CaB2Se4 (Cc)
functional: ML-r²SCAN
hole mass: 1.3 m0

NiSO4 (Cmcm), (001) surface, from the bulk band edges
functional: ML-HSE
ionization potential: 7.4 eV

Bi1 O4 Sm1 (C2/c, #15), v_{O} center
functional: ML-r2SCAN with HSE06 band edges
remark: further charges may be stable; 4f levels left out
(+/0) CTL above the VBM: 1.5 eV

Be on diamond(111)
functional: ML-r²SCAN
interfacial energy per unit area (γ_int): 3.1 J m-2

Cs2PdH6 (P1), at 300 K
functional: ML-r2SCAN+rVV10
κ_lat without phonon-isotope scattering: 1.0 W/(m·K)

Rb3Cd2ZnF9 (P-3m1)
functional: ML-r²SCAN
me*: 0.5 m0

Fe1 Ge1 La4 (P-1, #2), neutral v_{Ge} center, μ_Ge at the Ge-rich limit
functional: ML-r²SCAN
defect formation enthalpy ΔHf: 2.5 eV

Ba3 Cr1 Ga4 Ni1 O3 (P63/m, #176)
functional: ML-r2SCAN+U
modulus of rigidity (G): 32 GPa

SrMgO2 (Pnma), (010) surface, from the bulk band edges
functional: ML-HSE
ionization potential: 5.5 eV

Br in Al at 450 K
functional: ML-r²SCAN
Gibbs free energy of grain boundary segregation: -1.6 eV

B2 PrHg (100)/trigonal Se (10-10)
functional: ML-r2SCAN+rVV10
remark: this method failed a lab check
ideal work of separation: 4.0 J m-2

Y8Si3Te4As (P21/m)
functional: ML-r2SCAN+rVV10
plasma frequency: 2.7 eV